Neural-network predictions for possibly hypothetical materials:

ML-r2SCAN meta-GGA gives CuPt$_6$Ta (space group P4/mmm) a shear modulus of elasticity of 94 GPa.

ML-r2SCAN meta-GGA predicts that CuGe$_3$ (space group C2/m) has a predicted E$_{gap}$ of 0.00 eV.

ML-r2SCAN+rVV10 with HSE06 band edges gives the PtS$_2$(0001) (P-3m1)/WSe$_2$(0001) (P6$_3$/mmc) interface a VBM of the film relative to the substrate of -0.64 eV.

ML-r2SCAN meta-GGA predicts that Al$_8$Mg$_3$Sr (space group P4$_2$/nmc) has a plasma frequency ω$_p$ of 5.57 eV.

ML-r2SCAN+rVV10 gives GaIrMo$_3$Si$_3$ (space group R3) a shear modulus of elasticity of 103 GPa.

an ML model of a dielectric-dependent hybrid+SOC gives the interface of LaSc$_{0.25}$Al$_{0.75}$O$_3$ with NaSb$_{0.25}$Nb$_{0.75}$O$_3$ on SrZr$_{0.25}$Sn$_{0.75}$O$_3$(001) (remark: this method failed a lab check) a VBM of the first layer relative to the second layer of -0.01 eV.

ML-r2SCAN+rVV10 predicts that CuMo$_6$Se$_6$ (space group C2/m) has a formation energy of -0.45 eV/atom.

ML-r2SCAN+rVV10 gives Cu$_2$CdSiSe$_4$(110) (Pmn2$_1$)/InAs(100) (F-43m) (remark: this method failed a lab check) a separation work of 0.54 J/m².

ML-r2SCAN meta-GGA predicts that amorphous SiO2/HfO2 with an oxide layer of 50% Nb and 50% Sn (remark: a learned potential made the glass; this method failed a lab check; the HfO2 is largely crystalline) has a ΔV$_T$ of -0.159 V.

ML-HSE06+SOC predicts that the interface of In$_{0.5625}$Ga$_{0.4375}$As$_{0.125}$Sb$_{0.875}$ with Cd$_{0.1875}$Mg$_{0.8125}$S$_{0.4375}$Te$_{0.5625}$ on GaSb(001) (remark: this method failed a lab check) has a VBM of the first layer relative to the second layer of 1.57 eV.

ML-HSE06 hybrid DFT gives CuF$_6$In (space group P-1) an optical permittivity ε$_{opt}$ of 2.81.

ML-r2SCAN with HSE06 band edges predicts that the point defect $\mathrm{Gd_{i}}$ in M-GdNbO$_4$ (in the growth that favours it most) (remark: further charges may be stable) has a formation energy (E$_F$ = E$_g$/2) of 2.01 eV.

ML-r2SCAN+rVV10 with HSE06 band edges predicts that the CaTiO$_3$(010) (Pnma)/La$_2$Hf$_2$O$_7$(110) (Fd-3m) interface has a VBM of the film relative to the substrate of 0.16 eV.

ML-r2SCAN meta-GGA gives GdHO$_9$SiZr$_3$ (space group Pmn2$_1$) an optical permittivity ε$_{opt}$ of 4.37.

ML-r2SCAN+rVV10 gives CuAu(101)/Sr-terminated orthorhombic perovskite-structured SrZrO$_3$(101) (remark: this method failed a lab check) an ideal work of separation (W$_{sep}$) of 0.97 J/m².

ML-r2SCAN+rVV10 predicts that BaRu$_3$ (space group P6$_3$/mmc) has a predicted E$_{gap}$ of 0.00 eV.

ML-r2SCAN+rVV10 with HSE06 band edges gives As on Se's site in HgZnSe2 (space group Pna21) (remark: further charges may be stable) an acceptor ionization energy (0/1-) of 0.31 eV.

ML-HSE06 hybrid DFT predicts that Al$_{27}$As$_{26}$N (space group P1) has a formation energy of -0.60 eV/atom.

ML-r2SCAN+rVV10 with HSE06 band edges gives the XeF$_2$(101) (I4/mmm)/Cu$_3$TaSe$_4$(110) (P-43m) interface a VBM of the film relative to the substrate of -2.09 eV.

ML-r2SCAN with HSE06 band edges predicts that the point defect $\mathrm{S_{i}}$ in Hg$_8$Mg$_4$S$_3$Te$_9$ (space group P-3) (in the growth that favours it most) (remark: further charges may be stable) has a formation energy (E$_F$ = E$_g$/2) of 1.17 eV.

ML-r2SCAN+rVV10 with HSE06 band edges gives the Ti(11-20)–ML GeSe interface (remark: this method failed a lab check) an n-SBH of 1.12 eV.

ML-r2SCAN meta-GGA predicts that the a-SiO$_2$/a-HfO$_2$ interface with Sr–Ag oxide interlayer (cation ratio 75:25) (remark: a learned potential made the glass; this method failed a lab check; the HfO2 is largely crystalline) has a ΔV$_T$ of -1.247 V.

an ML model of a learned potential predicts that glassy aluminum silicon oxynitride (Al$_{0.61}$Si$_{0.39}$O$_{0.901}$N$_{0.529}$) has a ρ$_{mass}$ of 2.87 g cm⁻³.

ML-r2SCAN+rVV10 with HSE06 band edges gives the AuIn$_2$(111)–ML WSe$_2$ interface (remark: this method failed a lab check) an n-SBH of 0.74 eV.

ML-r2SCAN+rVV10 gives Mo(110)/litharge-structured SnO(001) (remark: this method failed a lab check) an ideal work of separation (W$_{sep}$) of 1.73 J/m².

ML-r2SCAN+D3 predicts that glassy Ga–Ge–Sb–S (20 at.% Ga, 24 at.% Ge, 5 at.% Sb and 51 at.% S) (remark: a learned potential made the glass) has a predicted E$_{gap}$ (excl. tail states) of 1.78 eV.

ML-r2SCAN meta-GGA predicts that the point defect $\mathrm{v_{Co}}^{0}$ in Co$_3$Cu$_7$O$_{21}$Te$_3$Ti$_3$ (space group Imm2) (Co-rich) has a formation enthalpy of 2.02 eV.

ML-r2SCAN with HSE06 band edges gives the HfNi$_2$Si$_2$/diamond(111) interface (remark: this method failed a lab check) an n-SBH of 4.30 eV.

ML-HSE06 on a learned potential's paths predicts that $\mathrm{Cu_{i}}$ diffusion in Cu$_2$GeHgS$_4$ (space group I-42m) (ion charge: 1, path: the easiest) has a migration barrier E$_m$ of 0.26 eV.

ML-r2SCAN meta-GGA gives Cu$_2$O$_4$Zn (space group P2/c) a bulk modulus K of 100 GPa.

ML-r2SCAN meta-GGA gives the (103) Ge$_2$Re$_2$Sm surface (space group I4/mmm) a WF of 4.22 eV.

ML-r2SCAN+rVV10 gives Ge(111) (Fd-3m)/TlInS$_2$(0001) (P6$_3$/mmc) (remark: this method failed a lab check) a separation work of 0.61 J/m².